Approximate values from a learned model for materials that may not exist (not first-principles results).

When orthorhombic Mn2 Ni1 Pt5 [Pbam, no. 55] is calculated with ML-DFT (r2SCAN), the reflectance at the dip is 56.7 %.